Machine-learning estimates, not calculations

Task: estimate the surrogate r2SCAN result for vacancy-mediated W diffusion on the Zn sublattice in zinc-blende ZnTe (q = +2).
Answer: migration barrier 1.84 eV

Q: What does ML-HSE06 give for a F interstitial paired with a Ni interstitial in 4H-silicon carbide [P63mc, No. 186]?
A: The binding energy of the complex ((F_i-Ni_i)^1+ from F_i^1+ + Ni_i^0, energy released on pairing) is 1.22 eV.

Q: What does ML-estimated HSE06 give for F on As's site next to N on As's site in CuAu-I ordered InGaAs2 [P-4m2] (an ordered alloy)?
A: The binding energy of the complex ((F_As-N_As)^2+ from F_As^2+ + N_As^0, energy released on pairing) is 0.27 eV.

Q: What does ML-HSE06 give for O on N's site next to interstitial Na in wurtzite AlN [P63mc]?
A: The binding energy of the complex ((O_N-Na_i)^2+ from O_N^1+ + Na_i^1+, energy released on pairing) is -0.67 eV.

Q: What does ML-predicted HSE06 give for Nb on the Zr site paired with a Ni interstitial in monoclinic zirconium oxide (remark: shallow levels aren't counted)?
A: The ε(4+/3+) − Ev is 0.62 eV.

Task: estimate the ML-estimated HSE06 result for Y on the Mo site paired with a vacancy on the Mo sublattice in 2H-molybdenum(IV) sulfide (remark: shallow levels aren't counted).
Answer: ε(2-/3-) − Ev 0.97 eV

Task: estimate the ML-predicted HSE06 result for Y on the Ga site paired with a F interstitial in wurtzite gallium(III) nitride.
Answer: binding energy of the complex ((Y_Ga-F_i)^1- from Y_Ga^0 + F_i^1-, energy released on pairing) 0.76 eV

Task: estimate the ML-estimated HSE06 result for Ba on the Si site paired with Ge on the Zr site in zircon (ZrSiO4).
Answer: binding energy of the complex ((Ba_Si-Ge_Zr)^0 from Ba_Si^0 + Ge_Zr^0, energy released on pairing) 1.46 eV

Q: What does estimated HSE06 give for Si on the Ga site paired with a Na interstitial in zinc-blende gallium(III) arsenide [F-43m, No. 216]?
A: The binding energy of the complex (EF at midgap, energy released on pairing) is -0.37 eV.

Task: estimate the surrogate HSE06 result for P on the Ge site paired with a Na interstitial in zinc-blende Si0.5Ge0.5 (chemically ordered alloy).
Answer: binding energy of the complex ((P_Ge-Na_i)^2+ from P_Ge^1+ + Na_i^1+, energy released on pairing) -0.41 eV

Task: estimate the ML-estimated HSE06 result for Zn on Ge's site next to interstitial Li in diamond-cubic Ge [Fd-3m].
Answer: binding energy of the complex ((Zn_Ge-Li_i)^1- from Zn_Ge^2- + Li_i^1+, energy released on pairing) 0.71 eV

Q: What does ML-predicted HSE06 give for Lu on the Hf site paired with Sc on the Hf site in HfO2 (hafnium dioxide) [Pca21, No. 29]?
A: The binding energy of the complex (EF at the CBM, energy released on pairing) is -0.15 eV.

Task: estimate the surrogate HSE06 result for As on the O site paired with Fe on the Hf site in hafnon (hafnium orthosilicate).
Answer: binding energy of the complex (EF at the CBM, energy released on pairing) -0.13 eV

Task: estimate the ML-r2SCAN result for Ba diffusing interstitially in rock-salt magnesia (q = +2).
Answer: migration barrier 2.49 eV

Q: What does surrogate HSE06 give for Sn on Ge's site next to Ti on Ge's site in rutile GeO2 [P42/mnm]?
A: The binding energy of the complex (neutral pair from neutral constituents, energy released on pairing) is 0.01 eV.

Task: estimate the surrogate HSE06 result for a Mn interstitial paired with a N interstitial in wurtzite zinc(II) oxide [P63mc, No. 186].
Answer: binding energy of the complex (neutral pair from neutral constituents, energy released on pairing) 1.96 eV

Task: estimate the ML-estimated HSE06 result for substitutional P paired with a H interstitial in C (carbon) [Fd-3m, No. 227].
Answer: binding energy of the complex (EF at the CBM, energy released on pairing) 1 eV

Q: What does ML-HSE06 give for Te on the O site paired with Zn on the Sn site in tetragonal rutile stannic oxide?
A: The binding energy of the complex ((Te_O-Zn_Sn)^4+ from Te_O^4+ + Zn_Sn^0, energy released on pairing) is 4.48 eV.

Task: estimate the surrogate HSE06 result for substitutional Pd paired with a Si interstitial in diamond cubic silicon [Fd-3m, No. 227] (remark: shallow levels aren't counted).
Answer: ε(1+/0) − Ev 0.49 eV

Q: What does ML-r2SCAN give for Ga diffusing interstitially in cuprite dicopper oxide (q = +1)?
A: The migration barrier is 0.58 eV.

Task: estimate the surrogate HSE06 result for Nb on Sc's site next to Ni on Sc's site in cubic Sc2O3 [Ia-3].
Answer: binding energy of the complex ((Nb_Sc-Ni_Sc)^2+ from Nb_Sc^2+ + Ni_Sc^0, energy released on pairing) 0.21 eV

Q: What does ML-predicted HSE06 give for P on the Si site paired with Sn on the Si site in β-silicon nitride (remark: shallow levels aren't counted)?
A: The ε(1-/3-) − Ev is 4.81 eV.

Task: estimate the surrogate r2SCAN result for vacancy-mediated W diffusion on the Be sublattice in wurtzite beryllia (q = +2).
Answer: migration barrier 2.97 eV

Q: What does surrogate HSE06 give for C on the N site paired with La on the B site in c-boron nitride?
A: The binding energy of the complex (EF at the VBM, energy released on pairing) is 1.88 eV.